Wherever a method is named below, the value is a machine-learned estimate of what it would give, not a calculation or measurement. Some random noise has been added.

Entry for a single Nb interstitial at the buried interface of VIr3-covered Si(111) (remark: an idealized interface): estimated r2SCAN segregation energy (minimum dopant energy over interface sites minus its energy within the semiconductor) = -2.60 eV.
Within estimated r2SCAN, the segregation energy per atom (most stable interface position minus a position inside the semiconductor) for the Pd interstitial at the junction of Au and Si(001) (remark: an idealized interface) comes to -0.91 eV.
The value we adopt for the estimated r2SCAN segregation energy (negative when the best interface site is more stable than a site inside the semiconductor) of an extra Ta atom between lattice sites at the boundary between Si(110) and a film of Nb (remark: an idealized interface) is -2.55 eV.
The estimated r2SCAN number for the minimum segregation energy (interface minus semiconductor interior, at the most favourable site) of the Be-on-Ge substitution sitting between the Pt3Sn film and the Ge(001) surface (remark: an idealized interface) is -0.7 eV.
In estimated r2SCAN, the segregation energy (best interface site versus semiconductor bulk, negative values favour pile-up) associated with a single C atom replacing Si at an interface site in the a-Ga2O3/Si(001) stack (remark: an idealized interface; a learned potential made the glass) is -1.3 eV.
Note on P at a site normally held by Si at the boundary between SiGe(001) and a film of Sr5Si3 (remark: an idealized interface): dopant segregation energy (best interface site relative to the semiconductor interior, negative if the interface is preferred) with estimated r2SCAN is -2.1 eV.
We consider an extra Hf atom between lattice sites at the LaCu2/Ge(110) interface (remark: an idealized interface), for which the estimated r2SCAN energy of segregation (dopant at the optimal interface site minus dopant in the semiconductor) is -2.90 eV.
For the Gd3Si5/SiGe(001) interface with an extra Mn atom between lattice sites (remark: an idealized interface), the estimated r2SCAN best-site segregation energy (interface minus semiconductor interior) is -2.8 eV.
The estimated r2SCAN prediction for the segregation energy (energy change on moving the dopant from inside the semiconductor to its most stable interface site) of substitutional Sb on the Si site at the boundary between Si(110) and a film of TaV2 (remark: an idealized interface) is -0.6 eV.
Entry for the Ir (fcc)/Ge(001) interface with interstitial B (remark: an idealized interface): estimated r2SCAN interfacial segregation energy (energy at the preferred interface site, taking the semiconductor interior as zero) = -3.1 eV.
If estimated r2SCAN is used for a single N interstitial located at the SiGe(001)/ScGe boundary (remark: an idealized interface), the resulting segregation energy (final minus initial energy as the dopant leaves the semiconductor interior for the best interface site) is -2.8 eV.
The estimated r2SCAN functional places the bulk-to-interface segregation energy for N on the Si sublattice at an interface site in the Nb3Rh/Si(110) stack (remark: an idealized interface) at -3.8 eV.
Next is the In_Si substitutional defect at an interface site in the Zr6FeAl2/Si(001) stack (remark: an idealized interface), where estimated r2SCAN puts the interface segregation energy at -1.3 eV.
Within estimated r2SCAN, the segregation energy for substitutional Se placed at the NbB2-on-Si(110) interface (remark: an idealized interface) comes to about -2.13 eV.
[estimated r2SCAN] The segregation energy (minimum dopant energy over interface sites minus its energy within the semiconductor) for Sn on the Si sublattice at the interface that SiGe(110) forms with V3Ge (remark: an idealized interface) is -0.2 eV.
[estimated r2SCAN] The bulk-to-interface transfer energy (dopant energy at the best interface site minus that in the semiconductor) for interstitial Na at an interface site in the BaSi6/Si(001) stack (remark: an idealized interface) is -2.1 eV.
Estimated r2SCAN interface segregation energy (referenced to the dopant inside the semiconductor, negative if the best interface site attracts it) for C on a host lattice site where Lu meets Si(001) (remark: an idealized interface): -0.8 eV.
For the Ga_Si substitutional defect at the Si(001) face beneath a layer of Ta2Si (remark: an idealized interface), the interface segregation energy (referenced to the dopant inside the semiconductor, negative if the best interface site attracts it) expected from estimated r2SCAN is -1.27 eV.
